Estimates, from a fitted model

ML-estimated lattice constant c [angstroms]:
tetragonal CaAlCuAs2 (I4/mmm, #139): 10.66
rhombohedral Sr7Ir4Br2O15 (R-3m, #166): 15.68
hexagonal Tm3Al2Co3Si (P-62m, #189): 4.840
tetragonal Cu0.99Ag0.01F2 (P4_2/mnm, #136): 4.220
tetragonal CeMgGe2 (I4_1/amd, #141): 10.02
tetragonal NaSb2AuO5 (P-4b2, #117): 9.54
rhombohedral Co1.7Fe1.3Ge2O2 (R-3m, #166): 12.89
tetragonal Ba2Eu0.82Mn0.18MoO6 (I4/m, #87): 8.74
tetragonal TbPt2Ge2 (P4/nmm, #129): 9.63
R3c Ag3Sb0.1As0.9S3: 9.13
P63 Ce3Mg0.5Sn0.2Si0.8S7: 6.36
tetragonal Na4Cl2O (I4/mmm, #139): 15.24
rhombohedral CsGaSi2Se6 (R-3m, #166): 14.24
tetragonal Ag2NiSnSe4 (I-4, #82): 10.04
tetragonal HgP2C2 (I-42d, #122): 8.93
trigonal ZnInAlS4 (P3m1, #156): 17.70